Neural-network predictions for materials that may not exist (not calculations).

We ran ML-r2SCAN meta-GGA on Bi2 Ga1 Mn2 (space group P1, triclinic) and found that its F_vib including zero-point energy at 600 K is -229 meV per atom. We ran ML-r²SCAN+rVV10 on Fe2 Ge1 S10 Se3 Zn9 (space group P2_1/c, monoclinic) and found that its F_vib including zero-point energy at 600 K is -142 meV per atom. When Eu2 F2 Fe2 O1 S2 (space group P-42_1m, tetragonal) is calculated with ML-r2SCAN meta-GGA, the F_vib including zero-point energy at 600 K is -129 meV per atom. We ran ML-r2SCAN meta-GGA on Cu5 Mn1 (space group Cmmm, orthorhombic) and found that its F_vib including zero-point energy at 600 K is -148 meV per atom. We ran ML-r2SCAN meta-GGA on BaHf(AsO4)2 (space group P-3) and found that its F_vib including zero-point energy at 600 K is -66 meV per atom. When F6 Ho1 Na1 Rb2 (space group I4/m, tetragonal) is calculated with ML-r2SCAN meta-GGA, the F_vib including zero-point energy at 600 K is -162 meV per atom. When TlMnHg4 (space group C2/c) is calculated with ML-r²SCAN+U, the F_vib including zero-point energy at 600 K is -305 meV per atom. When Ag2 O2 Sr1 (space group P1, triclinic) is calculated with ML-r2SCAN meta-GGA, the F_vib including zero-point energy at 600 K is -156 meV per atom. When B2 Mo1 Ni1 (space group Pbcn, orthorhombic) is calculated with ML-r2SCAN meta-GGA, the F_vib including zero-point energy at 600 K is -20 meV per atom. We ran ML-r²SCAN+rVV10 on Ba4Al5Au3S3 (space group Pmmm) and found that its F_vib including zero-point energy at 600 K is -180 meV per atom. When K2CuBr3 (space group Pnma) is calculated with ML-r²SCAN+rVV10, the F_vib including zero-point energy at 600 K is -233 meV per atom. We ran ML-r2SCAN meta-GGA on GdTeO4Cl (space group C2/m) and found that its F_vib including zero-point energy at 600 K is -94 meV per atom. When N1 Nb2 O5 Y1 (space group P1, triclinic) is calculated with ML-r2SCAN meta-GGA, the F_vib including zero-point energy at 600 K is -39 meV per atom. When Ge2 Mg1 Se3 (space group P3m1, trigonal) is calculated with ML-r²SCAN+rVV10, the F_vib including zero-point energy at 600 K is -190 meV per atom. When Ba3 Mo2 O9 Sr1 (space group P-1, triclinic) is calculated with ML-r²SCAN+U, the F_vib including zero-point energy at 600 K is -100 meV per atom. When InGa4P5 (space group Imm2) is calculated with ML-r²SCAN+rVV10, the F_vib including zero-point energy at 600 K is -107 meV per atom. When Co2TiO4 (cobalt orthotitanate) (space group Fd-3m, cubic) is calculated with ML-r²SCAN+U, the F_vib including zero-point energy at 600 K is -42 meV per atom. When As2 Mg1 Sr2 (space group Cmc2_1, orthorhombic) is calculated with ML-r²SCAN+rVV10, the F_vib including zero-point energy at 600 K is -176 meV per atom. When Ga2 O1 Si6 (space group Fm-3m, cubic) is calculated with ML-r2SCAN meta-GGA, the F_vib including zero-point energy at 600 K is -78 meV per atom. When Al2 Ba1 S8 Si2 (space group P-3c1, trigonal) is calculated with ML-r2SCAN meta-GGA, the F_vib including zero-point energy at 600 K is -102 meV per atom. When Cu6 Ga1 Mg1 V1 Zn1 (space group P4/nmm, tetragonal) is calculated with ML-r2SCAN meta-GGA, the F_vib including zero-point energy at 600 K is -156 meV per atom. We ran ML-r2SCAN meta-GGA on BaCaGe (space group P4/nmm) and found that its F_vib including zero-point energy at 600 K is -223 meV per atom. When Bi1 H1 O5 Te1 (space group P2_1/c, monoclinic) is calculated with ML-r²SCAN+rVV10, the F_vib including zero-point energy at 600 K is -29 meV per atom. We ran ML-r²SCAN+rVV10 on In2 S4 Se1 (space group I4/m, tetragonal) and found that its F_vib including zero-point energy at 600 K is -154 meV per atom.